* O6PaRb2Ta [P63/mmc], T/K = 300: ML-r2SCAN isotopically pure lattice thermal conductivity 3.7 W/(m·K)
* MgSSe (Se content 12.5%)/Si0.1875Ge0.71875Sn0.09375 heterojunction grown on GaAs(110): ML-HSE06+SOC (remark: this method failed a lab check) VBO (MgS0.875Se0.125 − Si0.1875Ge0.71875Sn0.09375) -2.49 eV
* NiAl(110) deposited on lithiophosphate-type Li3PO4(010): ML-r2SCAN+rVV10 with HSE06 band edges E_c − E_F at the interface 4.18 eV
* Sc4Sb2S9 [C2/m], at 300 K: ML-r2SCAN+rVV10 isotopically pure lattice thermal conductivity 2.16 W/(m·K)